# Properties predicted by machine learning for known or invented materials (not simulated directly)

We ran ML-r²SCAN+U on InCrCl₂F (P4/mmm) and found that its hole effective mass m_p* is 1.41 m0.
We ran ML-r²SCAN+U+rVV10 on KPuUCrIn₂Br₁₂ (R3) and found that its hole effective mass m_p* is 5.4 m0.
When C₁₄H₁₀NaN₅O₃S₂ (P2/c) is calculated with ML-r²SCAN+rVV10, the hole effective mass m_p* is 7.4 m0.
We ran ML-r2SCAN on AgBi₂InS₅ (Cmc2₁) and found that its hole effective mass m_p* is 1.08 m0.